Estimates, from a fitted model

For each compound: ML-estimated elastic stiffness constant C11 [GPa]; ML-estimated Debye temperature θ_D [kelvin]
Nd2Hf2O5Se2 (I4/mmm): 233, 340
SrBr2F12: 24.6, 200
Ta14Ti3Nb3: 250, 260
Mn0.9Ca0.1Pt7: 305, 250
S3Sb5.79Te1.21: 80, 190
MnNi2 (P6_3/mmc): 224, 430
B3.3776Zn0.8444N: 336, 790
K5PtAs2: 36.2, 180
AgGaCu2WSe6: 65, 190
Cs3TlH6 (I4/mmm): 25.7, 140
Nb3Au0.63Pt0.37: 344, 290
Ba(HSe)2: 31.7, 160
V0.29Nb0.71: 237, 290
LiO1.95Sb0.02: 96, 540
CrNiZn: 219, 400
BaNi3Ir4Se12: 131, 230